Estimates, from a fitted model

# ML-estimated elastic constant C12 [GPa]; ML-estimated heat conductivity [W/(m K)]
Pb3ZnTa2O9: 90 1.3
Mg9Se8S: 36.8 2.5
F: 3.57 2.3
Sr3CoPtO6: 83 1.9
Mo3Sb5.3Te1.7: 72 4.1
Lu2Pb2O7 (Fd-3m, no. 227): 105 1.4
Na2Cr2Ho2Sn2O11: 103 2.6
NaNd2ZnSb3: 26.7 1.2
RbLa2F7: 42.7 2.1
Ba12Cu2SiCl18O7: 27.5 1.0
Fe0.44Ni0.56: 131 100
Rh0.9Ru0.1 (P63/mmc, no. 194): 167 90
Ba3MoF12: 31.6 1.4
Ho6Al2Ga8Fe: 47.1 12
Tb0.95Gd0.05: 25.1 6.7
Gd3Fe29Si4Cl10: 58 2.9
ScRb3F6: 17.8 1.3
Au0.4Pt0.6: 204 67
InSn: 37.4 48
Na2BaO2: 33.0 3.5
GdSm: 24.9 7.6
KIn0.8544Rb0.0356Cl3: 13.2 0.67
Mo3Sb5.9Te1.1: 74 3.8
Zr0.2La0.8: 23.4 10
NbSi3: 85 27
MnC6: 92 43
Sr13Nb6O28: 80 2.2
Cr0.3Fe0.7: 102 14
TlHgF3: 38.4 0.75
Nb5CrB2 (I4/mcm, no. 140): 119 26
MgMoF6: 6.6 4.0
Ag2ZrF6: 55 0.9